Surrogate-model predictions

At the estimated r2SCAN+rVV10 level, the zircon-structured zirconium silicate (101)–tungsten(110) interface (remark: this method failed a lab check: a work of adhesion's change between two substrates) shows a work of separation of 1.66 J/m². According to estimated r2SCAN+rVV10, Pm-3m PaIr3(110) on Cmcm TiSi2(010) has a work of separation of 4.84 J/m². According to estimated r2SCAN+rVV10, barium stannate (110) grown on zinc aluminum telluride (100) has a work of separation of 0.4 J/m². At the estimated r2SCAN+rVV10 level, tantalum nitride (10-10) (P-6m2) grown on CsS(011) (remark: this method failed a lab check: work of separation) shows a work of separation of 0.45 J/m². At the estimated r2SCAN+rVV10 level, 4H SiC(0001)A on R-3m RbLaO2(0001) shows a work of separation of 0.39 J/m². According to estimated r2SCAN+rVV10, zirconium molybdate (001) grown on palladium diselenide (001) has a work of separation of 0.28 J/m². According to estimated r2SCAN+rVV10, V<sub>8</sub>N(100) grown on SrTl(100) has a work of separation of 2.65 J/m². According to estimated r2SCAN+rVV10, dinickel silicide (001) grown on magnesium bromide (0001) (remark: this method failed a lab check: work of separation) has a work of separation of 0.37 J/m².